Machine-learning estimates, not calculations

estimated r2SCAN+rVV10 run on Zr₂InN(0001) (P6₃/mmc) on top of ZrRh₃(111) (Pm-3m) finished: work of separation = 4.9 J/m2